Ca3Y/amorphous ZrO2 interface by ML-r2SCAN meta-GGA (remark: a learned potential made the glass; this method failed a lab check) -> EWF 3.54 eV
Zr3AlFe6F30 [R-3] by ML-r2SCAN meta-GGA -> estimated band-gap energy 0.00 eV
LiSi2As3 [Cmc21] by ML-r2SCAN meta-GGA -> shear modulus μ 32.4 GPa
amorphous Al0.6Zr0.4O1.7 on MoS2 monolayer by ML-r²SCAN with hybrid band edges (remark: a learned potential made the glass; this method failed a lab check) -> CBO (Al0.6Zr0.4O1.7 relative to MoS2) 2.16 eV